Properties predicted by machine learning for possibly hypothetical materials (not first-principles results).

1. Sr3LaFe2Mo2O12 in P-4: ML-r2SCAN meta-GGA formation energy from the elements -2.64 eV/atom